Surrogate-model predictions

hexagonal Mo2GaC(10-10) on a cubic lithium telluride (110) substrate by ML-predicted r2SCAN+rVV10 (remark: this method failed a lab check: work of separation) => interfacial work of separation 0.82 J m⁻²
orthorhombic yttrium monosilicide (010) on a tetragonal Mo3B2(201) substrate by ML-predicted r2SCAN+rVV10 => interfacial work of separation 2.68 J m⁻²
cubic scandium arsenide (100) on a tetragonal zirconia(001) substrate by ML-predicted r2SCAN+rVV10 (remark: this method failed a lab check: work of separation) => interfacial work of separation 1.2 J m⁻²
Im-3m Mo(110) on Pa-3 PtAs2(110) by ML-predicted r2SCAN+rVV10 (remark: this method failed a lab check: work of separation) => interfacial work of separation 3.6 J m⁻²
orthorhombic YGe3(001) on a hexagonal zirconium(0001) substrate by ML-predicted r2SCAN+rVV10 => interfacial work of separation 3.09 J m⁻²
tetragonal Cr5B3(101) on a cubic lead(100) substrate by ML-predicted r2SCAN+rVV10 => interfacial work of separation 2.32 J m⁻²
Cmcm TiSi2(001) on P63/mmc Ru(10-11) by ML-predicted r2SCAN+rVV10 => interfacial work of separation 4.81 J m⁻²
R-3m PtCoO2(0001) on P-3m1 Tm2O2S(0001) by ML-predicted r2SCAN+rVV10 (remark: this method failed a lab check: work of separation) => interfacial work of separation 2.65 J m⁻²
cubic gold(111) on a cubic nickel monoaluminide (111) substrate by ML-predicted r2SCAN+rVV10 => interfacial work of separation 3.04 J m⁻²
MgB-terminated magnesium diboride (10−14)/palladium(001) interface by ML-predicted r2SCAN+rVV10 (remark: this method has passed no lab check, and failed one on pairs that react) => interfacial work of separation 3.75 J m⁻²
P63/mmc V2AlC(10-10) on P63/mmc AuSn(10-11) by ML-predicted r2SCAN+rVV10 => interfacial work of separation 1.66 J m⁻²
orthorhombic tin monosulfide (100) on a cubic rubidium auride (110) substrate by ML-predicted r2SCAN+rVV10 => interfacial work of separation 0.57 J m⁻²
tetragonal CoPt(101) on an orthorhombic barium zinc oxysulfide (011) substrate by ML-predicted r2SCAN+rVV10 (remark: this method failed a lab check: work of separation) => interfacial work of separation 1.27 J m⁻²
cubic Pd3Sn(111) on a cubic PrHg(110) substrate by ML-predicted r2SCAN+rVV10 => interfacial work of separation 2.52 J m⁻²
tetragonal Y2BiO2(001) on a hexagonal SrAgP(10-14) substrate by ML-predicted r2SCAN+rVV10 (remark: this method failed a lab check: work of separation) => interfacial work of separation 1.39 J m⁻²
tetragonal Ta3B2(110) on a trigonal tin diselenide (0001) substrate by ML-predicted r2SCAN+rVV10 (remark: this method failed a lab check: work of separation) => interfacial work of separation 3.39 J m⁻²
orthorhombic vanadium monoboride (111) on a cubic V3Ge(111) substrate by ML-predicted r2SCAN+rVV10 => interfacial work of separation 4.63 J m⁻²
hexagonal tantalum disulfide (0001) on a cubic rubidium oxide (100) substrate by ML-predicted r2SCAN+rVV10 (remark: this method failed a lab check: work of separation) => interfacial work of separation 0.71 J m⁻²
tetragonal Cr5B3(112) on an orthorhombic BiTi8O7(010) substrate by ML-predicted r2SCAN+rVV10 => interfacial work of separation 3.02 J m⁻²
Mo-terminated dimolybdenum boride (001)/ruthenium(0001) interface by ML-predicted r2SCAN+rVV10 (remark: this method has passed no lab check, and failed one on pairs that react) => interfacial work of separation 5.69 J m⁻²
Cmcm Zr3AlN(001) on I41/amd Sn(101) by ML-predicted r2SCAN+rVV10 => interfacial work of separation 2.46 J m⁻²
cubic gold(111) on a tetragonal silver orthosilicate (111) substrate by ML-predicted r2SCAN+rVV10 (remark: this method failed a lab check: work of separation) => interfacial work of separation 1.28 J m⁻²
cubic lead sulfide (110) on a cubic magnesium aluminate (100) substrate by ML-predicted r2SCAN+rVV10 => interfacial work of separation 1.03 J m⁻²
cubic Pd13Te3(111) on a trigonal magnesium antimonide (0001) substrate by ML-predicted r2SCAN+rVV10 (remark: this method failed a lab check: work of separation) => interfacial work of separation 2.62 J m⁻²
tetragonal indium(110) on an orthorhombic chromium tetraboride (101) substrate by ML-predicted r2SCAN+rVV10 => interfacial work of separation 1.77 J m⁻²
orthorhombic V3B4(001) on a cubic Cu15Si4(100) substrate by ML-predicted r2SCAN+rVV10 => interfacial work of separation 4.03 J m⁻²
cubic MgAg(110) on a rhombohedral bismuth(0001) substrate by ML-predicted r2SCAN+rVV10 => interfacial work of separation 0.77 J m⁻²
cubic NbIr3(100) on a cubic scandium nitride (100) substrate by ML-predicted r2SCAN+rVV10 (remark: this method failed a lab check: work of separation) => interfacial work of separation 2.74 J m⁻²
hexagonal yttrium disilicide (11-20) on a cubic VFeSb(100) substrate by ML-predicted r2SCAN+rVV10 (remark: this method failed a lab check: work of separation) => interfacial work of separation 1.98 J m⁻²
Pm-3m ScF3(110) on R-3m Ba3As2O8(01-12) by ML-predicted r2SCAN+rVV10 => interfacial work of separation 1.18 J m⁻²
trigonal silicon nitride (10-10) on an orthorhombic calcium stannate (100) substrate by ML-predicted r2SCAN+rVV10 => interfacial work of separation 4.09 J m⁻²
cubic cobalt aluminide (100) on a cubic SrPd2(100) substrate by ML-predicted r2SCAN+rVV10 => interfacial work of separation 3.58 J m⁻²